Estimated by a model fitted to DFT

At the ML-estimated r2SCAN+rVV10 level, P-3m1 ZrTe2(0001) on Pm-3m TiIr3(110) shows a separation work of 1.86 J/m².
At the ML-estimated r2SCAN+rVV10 level, P63/mmc Ti(0001) on P213 PtAl(100) shows a separation work of 4.11 J/m².
According to ML-estimated r2SCAN+rVV10, a MoB2(10-11)/TiSi2(010) (Cmcm) junction has a separation work of 3.97 J/m².
At the ML-estimated r2SCAN+rVV10 level, NaCl(110) (rock salt structure) with a Hf(0001) overlayer (remark: this method failed a lab check: a work of adhesion's change between two substrates) shows an ideal work of separation (W_sep) of 0.76 J/m².
At the ML-estimated r2SCAN+rVV10 level, P63cm YInO3(10-10) on Fm-3m PbS(100) shows a separation work of 0.73 J/m².
At the ML-estimated r2SCAN+rVV10 level, C2/c Nb2O5(100) on R-3m AgScO2(0001) shows a separation work of 0.84 J/m².
According to ML-estimated r2SCAN+rVV10, a NiS(11-20)/LaMg(110) junction has a separation work of 3.25 J/m².
According to ML-estimated r2SCAN+rVV10, Fm-3m Ag(110) on R-3 CaSnO3(10-14) (remark: this method failed a lab check: work of separation) has a separation work of 1 J/m².
According to ML-estimated r2SCAN+rVV10, a FePt(100)/Nb3B2(100) junction has a separation work of 4.57 J/m².
At the ML-estimated r2SCAN+rVV10 level, a LaOBr(001)/Ba2BiSbO6(11-20) junction shows a separation work of 0.29 J/m².
At the ML-estimated r2SCAN+rVV10 level, a Co2MnSi(111)/FePd(001) junction shows a separation work of 4.95 J/m².
At the ML-estimated r2SCAN+rVV10 level, a Cr5B3(001)/Bi2GeO5(110) junction (remark: this method failed a lab check: work of separation) shows a separation work of 2.82 J/m².
At the ML-estimated r2SCAN+rVV10 level, a Ti(0001)/MgPd(110) junction shows a separation work of 3.45 J/m².
According to ML-estimated r2SCAN+rVV10, a TiSi2(010) (Fddd)/RuAl(110) junction has a separation work of 3.85 J/m².
According to ML-estimated r2SCAN+rVV10, a Pd(111)/YNi2(100) junction has a separation work of 3.93 J/m².
At the ML-estimated r2SCAN+rVV10 level, a LaGaO3(100)/CuBSe2(101) junction shows a separation work of 1.18 J/m².
At the ML-estimated r2SCAN+rVV10 level, Fm-3m Pb(110) on Pm-3m LaSn3(100) shows a separation work of 1.18 J/m².
At the ML-estimated r2SCAN+rVV10 level, P63/mcm Ta5N6(10-10) on P4132 Ta3Al2C(100) shows a separation work of 4.15 J/m².
At the ML-estimated r2SCAN+rVV10 level, a Co2Si(001)/NbP(103) junction shows a separation work of 3.31 J/m².
According to ML-estimated r2SCAN+rVV10, V-terminated VB2(0001) (aluminium diboride structure) with a Cr(110) overlayer (remark: this method has passed no lab check, and failed one on pairs that react) has an ideal work of separation (W_sep) of 5.06 J/m².
At the ML-estimated r2SCAN+rVV10 level, a HoAs(100)/LaSe(100) junction shows a separation work of 0.95 J/m².
At the ML-estimated r2SCAN+rVV10 level, a ThTe(111)/CuAl2(101) junction shows a separation work of 2.24 J/m².
At the ML-estimated r2SCAN+rVV10 level, an YSi(111)/CdTe(110) junction (remark: this method failed a lab check: work of separation) shows a separation work of 0.93 J/m².
According to ML-estimated r2SCAN+rVV10, a SrP(10-10)/Cu2CdGeS4(010) junction has a separation work of 1.01 J/m².